These calculated values have been blurred a little, so none is exact.

The predicted trap level E_t − E_v (2-/-) for a titanium-on-hafnium substitution paired with a hafnium vacancy (Ti(Hf)–V(Hf)) in m-HfO₂ (remark: the host may rearrange around Ti_Hf–v_Hf(-1); the host may rearrange around Ti_Hf–v_Hf(-2); Ti_Hf–v_Hf can rearrange into a lower defect), using approximate DFT (r2SCAN), is about 1.19 eV.
Result for a fluorine-on-oxygen substitution (F(O)) in wurtzite BeO (P6₃mc), approximate DFT (r2SCAN) level, trap level E_t − E_v (-/+): about 6.8 eV.
According to approximate DFT (r2SCAN), the trap level E_t − E_v (+/2+) for a fluorine-on-oxygen substitution paired with a hafnium vacancy (F(O)–V(Hf)) in zircon-type HfSiO₄ (remark: the host may rearrange around F_O–v_Hf(+2); a lower state of F_O–v_Hf(+2) may be missing; the host may rearrange around F_O–v_Hf(+1)) equals about 0.19 eV.
Next is a carbon-on-phosphorus substitution paired with a zinc-on-indium substitution (C(P)–Zn(In)) in ZB InP (remark: C_P–Zn_In(+2) can rearrange into a lower defect; the host may rearrange around C_P–Zn_In(+2)), where approximate DFT (r2SCAN) puts the trap level E_t − E_v (-/2+) at 0.5 eV.
The trap level E_t − E_v (2-/0) that approximate PBE0 assigns to a germanium-on-lanthanum substitution paired with a nitrogen-on-oxygen substitution (Ge(La)–N(O)) in hexagonal La₂O₃ (remark: the host may rearrange around Ge_La–N_O(-2)) is 4.18 eV.
The approximate DFT (r2SCAN) result for the trap level E_t − E_v (4-/3-) of a calcium vacancy paired with a calcium vacancy (V(Ca)–V(Ca)) in CaF₂ (Fm3̄m) (remark: v_Ca–v_Ca(-3) may not be converged; v_Ca–v_Ca(-4) may not be converged) is about 3.1 eV.
Evaluating the acceptor ionization energy (-/0) for a calcium-on-hafnium substitution paired with a copper interstitial (Ca(Hf)–Cuᵢ) in monoclinic HfO₂ with approximate PBE0 gives 3.37 eV.
For O on N's site next to Si on N's site in β-Si3N4 (P63/m), approximate PBE0 gives the trap level E_t − E_v (0/2+) as about 2.96 eV.
[approximate hybrid DFT (HSE06)] The trap level E_t − E_v (0/2+) for a germanium-on-lanthanum substitution paired with a zirconium-on-lanthanum substitution (Ge(La)–Zr(La)) in hexagonal La₂O₃ (P3̄m1) (remark: Ge_La–Zr_La(0) has rearranged away from the named sites; the host may rearrange around Ge_La–Zr_La(0)) is 3.2 eV.
In the approximate hybrid DFT (HSE06) description of a germanium-on-lanthanum substitution paired with an oxygen self-interstitial (Ge(La)–Oᵢ) in hexagonal La₂O₃, the trap level E_t − E_v (-/+) is about 1.2 eV.
Next is a selenium-on-arsenic substitution paired with a gallium vacancy (Se(As)–V(Ga)) in zinc blende GaAs (F4̄3m), where approximate hybrid DFT (HSE06) puts the acceptor ionization energy (-/0) at about 0.0 eV.
The table lists the approximate hybrid DFT (HSE06) acceptor ionization energy (-/0) for S on N's site next to a vacancy of Ga in wurtzite GaN (P63mc) (remark: S_N–v_Ga can rearrange into a lower defect) as 1.72 eV.
Question: For Sr on Hf's site next to Ta on Hf's site in monoclinic HfO2 (P21/c) (remark: the host may rearrange around Sr_Hf–Ta_Hf(+1)), what is the trap level E_t − E_v (0/+) in approximate PBE0? Answer: about 1.33 eV.
Evaluating the trap level E_t − E_v (2+/3+) for a chlorine-on-carbon substitution paired with a vanadium-on-silicon substitution in 4H-SiC (P6₃mc) with approximate hybrid DFT (HSE06) gives 0.7 eV.
We report the approximate PBE0 trap level E_t − E_v (3-/2-) for an aluminum vacancy (V(Al)) in corundum (Al₂O₃) (remark: v_Al can rearrange into a lower defect) as 2.14 eV.
In the case of a lithium-on-gallium substitution paired with a zinc-on-gallium substitution (Li(Ga)–Zn(Ga)) in wurtzite GaN (remark: the host may rearrange around Li_Ga–Zn_Ga(0)), the acceptor ionization energy (-/0) from approximate hybrid DFT (HSE06) is 0.51 eV.
